rhombohedral Mg<sub>5</sub>Al<sub>6</sub>O<sub>14</sub> (R3) | ML-r²SCAN | predicted band gap: 5.82 eV
monoclinic InAlCaO<sub>4</sub> (Pc) | ML-r²SCAN | predicted band gap: 3.31 eV
tetragonal La<sub>11</sub>Cr<sub>4</sub>YN<sub>20</sub> (P422) | ML-r²SCAN | predicted band gap: 0.52 eV
monoclinic Te<sub>2</sub>Rh<sub>2</sub>SeO<sub>9</sub> (P2/m) | ML-r²SCAN | predicted band gap: 1.13 eV